These calculated values have been blurred a little, so none is exact

| crystal | space group | system | functional | remark | result |
|---|---|---|---|---|---|
| YOF | - | interstitially diffusing Ag carrying total charge +1, rhombohedral | approximate r2SCAN | - | migration barrier (in all three dimensions) 3.06 eV |
| HfZrO4 | Pc | complex of N replacing an O atom and a W_Hf substitution, an ordered alloy | approximate HSE06 | a level of N_O–W_Hf may be missing | binding energy associated with N_O(+1) + W_Hf(+2) → N_O–W_Hf(+3) 0.4 eV |
| α-quartz SiO2 | - | As_Si-As_Si complex | approximate HSE06 | the host may rearrange around As_Si–As_Si(0) | ε(+2/0) referenced to the valence band edge 3.16 eV |
| β-Ga2O3 | - | Hf_Ga-S_O complex | approximate HSE06 | Hf_Ga–S_O(+5) may not be converged; the host may rearrange around Hf_Ga–S_O(+5) | location of ε(+5/+3) above the valence band edge 0.51 eV |
| zinc-blende GaP | - | O occupying one P site with a vacancy left by a missing P atom as its nearest neighbour | approximate HSE06 | the host may rearrange around O_P–v_P(0); O_P–v_P can rearrange into a lower defect; v_P can rearrange into a lower defect | charge-neutral pair binding energy 1.16 eV |
| rutile GeO2 | - | substitutional Sb on the Ge site as a nearest neighbour of an extra H atom between lattice sites | approximate HSE06 | - | binding energy, neutral complex from neutral partners -1.04 eV |
| Si-I | - | complex of Sb in place of one Si atom and Sb at a Si site | approximate HSE06 | - | transition level above valence band (+1/0) 1.47 eV |
| hexagonal GaN | - | first-neighbour pair formed by the Al-on-Ga substitution and Sn substituting for Ga | approximate HSE06 | - | neutral binding energy -0.29 eV |
| cubic diamond (C) | - | single P atom replacing C and P on the C sublattice on neighbouring sites | approximate HSE06 | P_C–P_C(-2) has rearranged away from the named sites; the host may rearrange around P_C–P_C(-2) | binding energy (Fermi level at the conduction band's bottom) 3.59 eV |
| zinc-blende GaAs | - | Ga_As-Si_As pair | approximate HSE06 | - | complex binding energy with E_F at the conduction band's bottom -0.6 eV |
| bulk 2H-MoS2 | - | N_S-Se_S pair | approximate HSE06 | - | neutral-state association energy 0.25 eV |
| InGaZnO4 | P2/m | Li on Zn's site next to interstitial H, an ordered alloy | approximate HSE06 | - | binding energy for E_F pinned at the conduction band's bottom 1.06 eV |
| ZnTe | - | vanadium interstitial migration, q = 0, unpaired electrons: 3 | approximate r2SCAN meta-GGA | The search reached its limit of time before it had tried every likely hop, so a lower path is likelier than usual; In r2SCAN, at the highest saddle, a mostly filled level lies 0.31 eV above the host's conduction edge, so with that method's gap the defect may not hold this charge there; If the spin changes on the way, to 5 unpaired electrons, the barrier in r2SCAN could be as low as 0.73 eV; If the spin changes on the way, to 5 unpaired electrons, the barrier in HSE06 could be as low as 0.82 eV | migration barrier (in all three dimensions) 1.08 eV |
| monoclinic HfO2 | - | Lu atom occupying a Hf site paired with a S atom occupying an O site | approximate HSE06 | a level of Lu_Hf–S_O may be missing | binding energy for all-neutral constituents 1.24 eV |
| cubic Y2O3 | Ia-3 | N on O's site next to N on O's site | approximate HSE06 | - | +1/-2 charge-state transition energy above the VBM 2.76 eV |
| SiGe, ordered as zinc blende (the real alloy is random) | - | 1NN complex of Sn at a site normally held by Ge with the Si vacancy | approximate HSE06 | - | transition level above valence band (+1/0) 0.06 eV |
| monoclinic ZrO2 | - | nearest-neighbor pair of Mg on the Zr site and Ca at a Zr site | approximate HSE06 | - | binding energy (attraction positive) for Ca_Zr(-2) + Mg_Zr(-2) → Ca_Zr–Mg_Zr(-4) -0.44 eV |
| rhombohedral LaAlO3 | - | V_Al-V_O complex | approximate HSE06 | the host may rearrange around v_Al–v_O(+1) | +1/-1 thermodynamic level (from VBM) 0.61 eV |
| 4H-SiC | P63mc | complex of C on the Si site and a H atom at an interstitial site | approximate HSE06 | - | 0/-1 charge-state transition energy above the VBM 2.67 eV |
| alpha-Al2O3 | - | Mg_Al-Si_Al pair | approximate HSE06 | - | binding energy for Mg_Al(0) + Si_Al(+1) → Mg_Al–Si_Al(+1) 0.33 eV |
| cuprite Cu2O | - | complex of a H atom at an interstitial site and a H interstitial | approximate HSE06 | the host may rearrange around H_i–H_i(-2); the host may rearrange around H_i(-1) | binding energy (positive if they attract) (H_i(-1) + H_i(-1) → H_i–H_i(-2)) 0.55 eV |
| garnet Al5O12Y3 | - | migration of the vanadium interstitial, q=+4, unpaired electrons: 1 | approximate r²SCAN | In r2SCAN a form with the displaced host atom further from the guest, or the host further rearranged, lies up to 0.2 eV below the lowest compact form | energy barrier for three-dimensional migration 0.66 eV |
| β-Si3N4 | P63/m | carbon in place of one silicon atom next to a H_i interstitial | approximate HSE06 | - | binding energy, neutral complex from neutral partners 2.6 eV |
| GaSb | F-43m | mobile interstitial Ag carrying total charge +1, zinc-blende | approximate HSE06 | - | migration barrier (in all three dimensions) 0.15 eV |